Neither calculated nor measured, every value below is a machine-learned model's estimate of what the named method would find. Some random noise has been added.

Note on an interface holding O impurities at 8.9e14 cm⁻² between Pt(111) and Ta3N5(110) (pseudobrookite structure) (remark: not checked against measurements): interfacial work of separation (both surfaces relaxed, impurity retained by the one that binds it more strongly) with ML-estimated r2SCAN is 0.6 J/m2.
In ML-estimated r2SCAN, the interfacial dopant segregation energy associated with one Bi atom in place of a host Ge atom at the interface between amorphous Ga2O3 and Ge(001) (remark: an idealized interface; a learned potential made the glass) is -0.7 eV.
The predicted defect-pair binding energy (all species neutral, positive for attraction) for substitutional Se on the C site directly beside F at a site normally held by C in 3C-SiC, using ML-estimated HSE06, is 1.78 eV.
Density functional theory with ML-estimated HSE06 puts the complex binding energy (sum of the two neutral formation energies minus that of the neutral pair) for the nearest-neighbour pair of Sn on the Mo sublattice and the Mo vacancy in monolayer MoS2 at about 1.31 eV.
Within ML-estimated HSE06, the binding energy of the added interstitial for an interstitial Cl atom bound to a monovacancy with four C substituted in its first shell in germanium (remark: all defects neutral) comes to about 3.7 eV.
